ML estimates for materials that may not exist (not calculations).

formula & symmetry & theory & remark & result \\
\hline
Mg₀.₇₅Cd₀.₂₅Se–Al₀.₅In₀.₅As heterointerface grown on In₀.₂₃₂Ga₀.₇₆₈As(001) & - & ML-HSE06 with spin–orbit coupling & this method failed a lab check & electron barrier from the first layer into the second -0.03 eV \\
Sn₂Nb₂O₇ (tin niobium oxide) & P1, no. 1 & ML-r2SCAN+rVV10 & without LO-TO splitting & top optical phonon 865 cm⁻¹ \\
InSbO₃ & Pnma, no. 62 & ML-PBE0 & - & static permittivity 21.1 \\
Ag₀.₅K₀.₅SbO₃–BiYO₃ heterointerface grown on BaSnO₃(001) & - & an ML model of a dielectric-dependent hybrid with spin–orbit coupling & this method failed a lab check & electron barrier from the first layer into the second 3.02 eV \\